Estimated by a model fitted to DFT

Task: estimate the ML-predicted HSE06 result for a complex of Ge at a site normally held by B and N at a site normally held by B at nearest-neighbour separation in cubic BN (remark: shallow levels aren't counted).
Answer: +1/0 thermodynamic level below the CBM 1.6 eV

Task: estimate the estimated HSE06 result for Se on the O site next to a Cu_i interstitial in polar orthorhombic HfO2 (remark: shallow levels aren't counted).
Answer: depth of the +6/+4 level below the CBM 5.44 eV

Q: What does estimated HSE06 give for Ba on Ga's site next to Cl on O's site in β-Ga2O3 (remark: shallow levels aren't counted)?
A: The +1/0 transition level relative to the CBM (downward) is 3.22 eV.

Q: What does surrogate HSE06 give for the V_C-Li_i pair in 4H-SiC (remark: shallow levels aren't counted)?
A: The +1/0 transition level relative to the CBM (downward) is 1.3 eV.